The numbers that follow are not calculations or measurements: all are machine-learned estimates of what the specified method would give. Some random noise has been added.

For the Mo(110)-on-Sr-terminated SrHfO3(010) interface carrying 10.5 Cl atoms per square nanometre (remark: not checked against measurements), ML-DFT-r2SCAN gives the work of separation (relaxed separated slabs minus the joined interface, per unit area, with the impurity on its preferred side) as 0.2 J/m^2.
For the relaxed adhesion energy (work per area to split the interface, minimized over which surface keeps the impurity) of the V(110)/Y2O3(110) stack with an amount of N equivalent to 0.83 ML between the layers (remark: this method failed a lab check: a work of adhesion's change between two substrates), ML-r²SCAN+rVV10 yields 1.35 J/m^2.
The binding energy (positive if they attract) (between neutral defects) that ML-DFT-HSE06 assigns to the As<sub>Si</sub>–C<sub>i</sub> center in zinc-blende SiGe (F-43m, long-range-ordered alloy) is 0.85 eV.
Based on ML-DFT-r2SCAN, the interfacial work of separation for Pt(111)/Nb2O5(111) with B at an areal density of 7.9 nm^-2 between film and substrate (remark: not checked against measurements) is estimated at 1.44 J/m^2.
This section concerns a C-on-As substitution paired with a Mg-on-Ga substitution in CuAu-I ordered InGaAs2 (#115, an ordered alloy), whose association energy for neutral pair from neutral constituents (positive means attraction) in ML-DFT-HSE06 is about 0.3 eV.
Here the pair binding energy for neutral defects (isolated defects minus complex) for the F(i)–C(O) complex in ceria (CeO2) (Fm-3m) is given by ML-DFT-HSE06 as 0.6 eV.
